Learned estimates of DFT results for possibly hypothetical materials (not first-principles results)

ML-r2SCAN+D3 run on non-crystalline Ga₁₂Ge₂₄S₆₄ (remark: a learned potential made the glass) finished: predicted electronic gap not counting tail states = 2.20 eV
an ML model of a dielectric-dependent hybrid + spin-orbit coupling run on β-Al1.25In0.5Ga0.25O3/β-Al1.5Ga0.5O3 on β-Al0.75In0.5Ga0.75O3(−201) (remark: this method failed a lab check) finished: conduction band offset of β-Al₁.₅Ga₀.₅O₃ with respect to β-Al₁.₂₅In₀.₅Ga₀.₂₅O₃ = 0.41 eV
ML-r2SCAN+rVV10 with HSE06 band edges run on hexagonal ZnO(101̄0) on trigonal La₂O₂Se(0001) finished: valence band offset of ZnO with respect to La₂O₂Se = -1.24 eV
ML-r2SCAN meta-GGA run on BaBe₂Bi₂ in No. 51, neutral Va_Be center, in the beryllium-rich limit finished: E_form = 0.10 eV
ML-r2SCAN meta-GGA run on Sr₃Tl/a-ZrO₂ gate stack (remark: a learned potential made the glass; this method failed a lab check) finished: metal gate effective work function = 3.52 eV
ML-HSE06 + spin-orbit coupling run on AlAsP (P content 25%)/In₀.₅Al₀.₂₅Ga₀.₂₅P, (001) orientation, at the in-plane lattice constant of Si₀.₅Ge₀.₅ (remark: this method failed a lab check) finished: valence band offset of AlAs₀.₇₅P₀.₂₅ with respect to In₀.₅Al₀.₂₅Ga₀.₂₅P = -0.06 eV
ML-r2SCAN+rVV10 run on ordered AgAlTe₁.₅S₀.₅ in No. 5 finished: elastic shear modulus = 16.8 GPa
ML-r2SCAN+rVV10 run on 1L-MoSSe (S side down) on a Ga(010) electrode finished: work per unit area to rigidly separate the interface = 0.52 J/m^2
ML-HSE06 + spin-orbit coupling run on MgS/GaPSb (Sb content 50%), (001) orientation, at the in-plane lattice constant of MgS (remark: this method failed a lab check) finished: conduction band offset of GaP₀.₅Sb₀.₅ with respect to MgS = -0.34 eV
ML-r2SCAN meta-GGA run on crystalline Nb₃Ca/a-Al₂O₃ gate stack (remark: a learned potential made the glass; this method failed a lab check) finished: metal gate effective work function = 3.40 eV
ML-r2SCAN meta-GGA run on RaSe2O5 in P21/c finished: electron band mass = 2.57 mₑ
ML-r2SCAN+rVV10 run on non-crystalline (SiO₂)₀.₅₄(Li₂O)₀.₂₃₄(B₂O₃)₀.₂₂₆ (remark: a learned potential made the glass) finished: E = 56 GPa